Surrogate-model predictions for materials that may not exist.

Calculations on the (010) surface of ZnS (space group Pnma) with ML-r²SCAN+D4 yield a valence band maximum below the vacuum level of 6.3 eV.

With ML-HSE06, we obtain for LaBi₂O₄Br (space group P1̄, No. 2) an optical dielectric constant of 4.8.

With ML-HSEsol, we obtain for BaHg₁₂Cd₃Te₁₆ (space group I4̄3m, No. 217) a formation energy per atom of -0.4 eV per atom.

With ML-HSE06 + spin-orbit coupling, we obtain for the junction between InₓGa₁₋ₓN (x = 0.125) and InₓAl₁₋ₓN (x = 0.125), (0001) orientation, at the in-plane lattice constant of Mg₀.₀₆₂₅Zn₀.₉₃₇₅O (remark: this method failed a lab check) an Ec(In₀.₁₂₅Al₀.₈₇₅N) - Ec(In₀.₁₂₅Ga₀.₈₇₅N) of 1.0 eV.

Calculations on K on AlGaN2(000-1) with ML-r2SCAN yield an interfacial energy γ of 1.9 J m⁻².

Calculations on TcTeICl (space group P2₁/m, No. 11) with ML-r²SCAN+rVV10 yield a κL (avg., isotopically pure, 300 K, r2SCAN-BTE) of 3.1 W/m-K.

Calculations on amorphous Al38Se33S29 with ML-r²SCAN+rVV10 (remark: a learned potential made the glass) yield an elastic modulus of 40 GPa.

With ML-r2SCAN, we obtain for Ca₅Ge₂N₆ (space group C2/m, No. 12) a direction-averaged coefficient of linear thermal expansion (CLTE) at 300 K of 11 ppm/K.

With ML-HSE06, we obtain for the (101) Mg₆Si₄C₄O₇ surface (space group Cm, No. 8) (from the bulk band edges) a valence band maximum below the vacuum level of 4.4 eV.

With ML-r2SCAN, we obtain for the (100) surface of Hf5Ti7N16 (space group Amm2) a valence band maximum below the vacuum level of 5.3 eV.

With ML-r²SCAN+rVV10, we obtain for amorphous Ge₀.₆₄Ta₀.₃₁Hf₀.₀₅O₂.₁₆ (remark: a learned potential made the glass) an elastic modulus of 65 GPa.

Calculations on the ZrC (100)–single-layer PtSe₂ interface with ML-r²SCAN+rVV10 yield an ideal work of separation (unrelaxed) of 0.8 J m⁻².

Calculations on ZnCdS₂ (space group R3m, No. 160) (at 300 kelvin) with ML-r2SCAN yield a monoisotopic lattice thermal conductivity of 11 W/m-K.

Calculations on Sr2MgZn (space group P4/mmm) with ML-r2SCAN yield a formation energy per atom of -0.1 eV per atom.

Calculations on Mn₄Co₂Bi₄As₂O₁₅ (space group Cmcm, No. 63) with ML-r²SCAN+U yield a formation energy per atom of -1.6 eV per atom.

Calculations on AlAs0.375P0.625/In0.1875Al0.3125Ga0.5P on GaP(001) with ML-HSE06 + spin-orbit coupling (remark: this method failed a lab check) yield an Ev(AlAs₀.₃₇₅P₀.₆₂₅) - Ev(In₀.₁₈₇₅Al₀.₃₁₂₅Ga₀.₅P) of -0.2 eV.

Calculations on Ti₆Pd₅Ru₃Rh₁₀ (space group Cm, No. 8) with ML-r2SCAN yield a predicted energy gap of 0.0 eV.

Calculations on Mg₃Cu₂O₄Br₂ (space group I4/mmm, No. 139) with ML-r²SCAN+rVV10 and HSE06 yield a static relative permittivity of 9.

Calculations on HfCe₃Pt₄ (space group P4/mmm, No. 123) with ML-r2SCAN yield an intraband plasma frequency of 3.8 eV.

With ML-r2SCAN, we obtain for amorphous Fe₀.₆B₀.₂₉Ta₀.₁₁ (remark: a learned potential made the glass; the modulus is about 15% above a fully relaxed glass's) an elastic modulus of 200 GPa.

With ML-r2SCAN, we obtain for BaMg₆In₂ (space group P4/mmm, No. 123) an intraband plasma frequency of 4.9 eV.

With ML-GW (G₀W₀@r²SCAN), we obtain for Al₃Ag₇F₁₇ (space group Pna2₁, No. 33) a predicted energy gap of 2.3 eV.

Calculations on the (010) Li₂ErInCl₆ surface (space group P2/c, No. 13) with ML-r²SCAN+rVV10 yield a surface energy of 0.2 J m⁻².

With ML-r²SCAN+rVV10, we obtain for amorphous Si₀.₆₃B₀.₂₂Al₀.₁₅O₁.₈₁ (remark: a learned potential made the glass) an elastic modulus of 59 GPa.